Calculated results with some random noise added

We ran approximate r2SCAN on diffusing Sn interstitials in the +2 charge state in Cu2O (cuprite) and found that its migration energy (in all three dimensions) is 0.15 eV.
When Ge(i) carrying total charge 0 in wurtzite BeO is calculated with approximate HSE06, the rate-limiting migration barrier (within the (0 0 1) plane) is 0.55 eV.